Surrogate-model predictions

ML-predicted r2SCAN+rVV10 gives cubic V₃Ge (110) on top of cubic Mo₃Ga (100) a work per unit area to separate the interface into two free surfaces of 5.4 J m-2.
ML-predicted r2SCAN+rVV10 predicts that t-HfO₂ (101) on top of trigonal SrZn₂As₂ (0001) has a work per unit area to separate the interface into two free surfaces of 0.8 J m-2.